Machine-learning estimates, not calculations

Task: estimate the ML-predicted r2SCAN+rVV10 result for D03 Fe3Al (100) on top of L21 Co2MnAl (111).
Answer: work of separation 5.22 J/m²

Task: estimate the ML-predicted r2SCAN+rVV10 result for tetragonal FePt (101) on top of cubic V3Ge (100).
Answer: work of separation 4.22 J/m²

Task: estimate the ML-predicted r2SCAN+rVV10 result for hexagonal Ru (0001) on top of tetragonal PtS (110) (remark: this method failed a lab check: work of separation).
Answer: work of separation 2.37 J/m²

Task: estimate the ML-predicted r2SCAN+rVV10 result for hexagonal CaIn2P2 (0001) on top of rhombohedral RbSmO2 (0001).
Answer: work of separation 0.42 J/m²

Task: estimate the ML-predicted r2SCAN+rVV10 result for Nb2C (01−11) (anti-CdI2 type) with a Cd (0001) overlayer (remark: this method has passed no lab check, and failed one on pairs that react).
Answer: work of separation 2.08 J/m²

Task: estimate the ML-predicted r2SCAN+rVV10 result for Pm-3m YbIn(111) on Fm-3m ScAs(100).
Answer: work of separation 1.35 J/m²

Task: estimate the ML-predicted r2SCAN+rVV10 result for orthorhombic Ru4Si3 (001) on top of rock-salt MgO (100) (remark: this method failed a lab check: work of separation).
Answer: work of separation 0.92 J/m²

Q: What does ML-predicted r2SCAN+rVV10 give for R-3m RbLuO2(0001) on P-3m1 SnSe2(0001)?
A: The work of separation is 0.51 J/m².

Task: estimate the ML-predicted r2SCAN+rVV10 result for orthorhombic Mo2C (111) on top of β-Ta2N (10-10).
Answer: work of separation 4.67 J/m²

Q: What does ML-predicted r2SCAN+rVV10 give for LaScO3 (010) (orthorhombic perovskite type) with a TiN (001) overlayer (remark: this method failed a lab check: a work of adhesion's change between two substrates)?
A: The work of separation is 1.59 J/m².

Task: estimate the ML-predicted r2SCAN+rVV10 result for Li-terminated LiAlO2 (101) (γ-LiAlO2 type) with an Ag (111) overlayer (remark: this method failed a lab check: a work of adhesion's change between two substrates).
Answer: work of separation 0.52 J/m²

Q: What does ML-predicted r2SCAN+rVV10 give for body-centered tetragonal In (001) on top of hexagonal Pm (0001)?
A: The work of separation is 2.1 J/m².